Calculated results with some random noise added

approximate HSE06 predicts that an oxygen interstitial beside an oxygen atom at an interstitial site in bixbyite In2O3 has a depth of the +2/+1 level below the CBM of 1.88 eV.
approximate HSE06 predicts that a nearest-neighbor pair of an extra, interstitial Cu atom and Zn at a Si site in silicon has a charge transition level (0/-1) below the conduction band minimum of 1.19 eV.
approximate HSE06 predicts that the C vacancy paired with Ti on the Si sublattice at nearest-neighbour distance in 4H-SiC (P63mc) has a -1/-2 transition level relative to the CBM (downward) of 0.88 eV.
approximate HSE06 predicts that a complex of O substituting for As and O at an As site in zinc-blende AlAs (remark: the host may rearrange around O_As–O_As(0); the host may rearrange around O_As–O_As(-2)) has a transition level below conduction band (0/-2) of -0.17 eV.
approximate HSE06 gives the 1NN complex of a single Hf atom replacing Al with N at an interstitial site in wurtzite AlN (P63mc) a distance of the +2/+1 level below the conduction band of 4.87 eV.
approximate HSE06 gives the nearest-neighbour configuration of Sr occupying one Hf site and Sc on the Hf sublattice in baddeleyite-type HfO2 (remark: the host may rearrange around Sc_Hf–Sr_Hf(0); the host may rearrange around Sc_Hf–Sr_Hf(-1)) a transition level below conduction band (0/-1) of 4.6 eV.
approximate HSE06 predicts that an empty N lattice site with an extra H atom between lattice sites as its nearest neighbour in cubic BN (remark: the atom fills the vacancy; v_N–H_i can rearrange into a lower defect) has a transition level below conduction band (+2/+1) of 2.99 eV.
approximate HSE06 predicts that the Y_Hf substitutional defect in the first coordination shell of Ta substituting for Hf in Hf0.5Zr0.5O2 in hafnia's polar orthorhombic form, with Hf and Zr in alternate (001) planes (remark: some electrons of Ta_Hf–Y_Hf(-4) may be the host's own) has a -1/-4 transition level relative to the CBM (downward) of 0.27 eV.
approximate HSE06 gives As on Te's site next to As on Te's site in zinc-blende CdTe (F-43m) (remark: a lower state of As_Te–As_Te(-1) may be missing) a charge transition level (-1/-2) below the conduction band minimum of 1.35 eV.
approximate HSE06 gives one Hf atom in place of a host Al atom next to Hf occupying one Al site in α-Al2O3 a transition level below conduction band (-1/-2) of 0.04 eV.
approximate HSE06 gives the N vacancy beside Hf in place of one Si atom in β-Si3N4 (P63/m) a depth of the -2/-3 level below the CBM of 0.38 eV.
approximate HSE06 predicts that the 1NN complex of the S_O substitutional defect with Hf occupying one Ga site in monoclinic Ga2O3 has a CBM-referenced depth of ε(+3/+1) of 2.86 eV.